Surrogate-model predictions for real and hypothetical materials (not calculations)

ML-r2SCAN+rVV10 with HSE06 band edges predicts that Pm-3n Mo3Ga(100) on P-62m SrP(10-10) (remark: this method failed a lab check) has a Schottky barrier height for electrons of 0.30 eV.

ML-r2SCAN+rVV10 with HSE06 band edges predicts that I41/amd WB(001) on Pnma SrHfO3(010) (remark: this method failed a lab check) has a Schottky barrier height for electrons of 2.45 eV.

ML-r2SCAN+rVV10 with HSE06 band edges predicts that a P4/mbm YB4(100) contact to I-42d ZnSnSb2(100) (remark: this method failed a lab check) has a Schottky barrier height for electrons of 0.29 eV.

ML-r2SCAN+rVV10 with HSE06 band edges predicts that a P63/mmc Re(0001) contact to R-3m NaN3(11-20) (remark: this method failed a lab check) has a Schottky barrier height for electrons of 2.00 eV.

ML-r2SCAN+rVV10 with HSE06 band edges gives a Fd-3m ScNi2(111) contact to Pnma LaInO3(100) (remark: this method failed a lab check) a Schottky barrier height for electrons of 0.66 eV.

ML-r2SCAN+rVV10 with HSE06 band edges gives a Cmcm TaB(010) contact to F-43m NbFeSb(110) (remark: this method failed a lab check) a Schottky barrier height for electrons of 0.56 eV.

ML-r2SCAN+rVV10 with HSE06 band edges predicts that an I4/mmm SrGa4(101) contact to P63/mmc Li3P(10-10), lattice match 3 (remark: this method failed a lab check) has a Schottky barrier height for electrons of 0.06 eV.

ML-r2SCAN+rVV10 with HSE06 band edges predicts that a Cmce Ga(001) contact to I-42d ZnSnSb2(100) (remark: this method failed a lab check) has a Schottky barrier height for electrons of 0.41 eV.